Estimates, from a fitted model

compound | ML-estimated refractive index
CaH4C4SO4: 1.74
monoclinic RbCr2GaO8 (C2/m): 1.93
K9MgP2N3O18: 1.49
Ge0.2Si0.8O2: 1.58
NaSrPrH2O2: 2.00
SrHg2Br2O2: 2.04
CaSn(AlSe3)2: 2.54
NaRb3NiCl6: 1.58
Y3AuO6: 2.12
ZnSiSb2: 3.86
Sr2SiBr2O3: 1.73
BaCuC2O6 (R-3c): 1.72
K2Pb2Se3O12: 1.81
B0.95Te0.05: 2.80
BaH8C2S2N2O4: 1.67
orthorhombic K2Sr2S3O12 (P212121): 1.56
Ca0.38Sr0.155Ni0.155Ba0.31F2: 1.47
Al0.35Ga1.65O3: 1.89
BiSeBr0.8Cl0.2: 3.20
Rb2TiI2Cl4: 2.07
K8SiN2F6: 1.50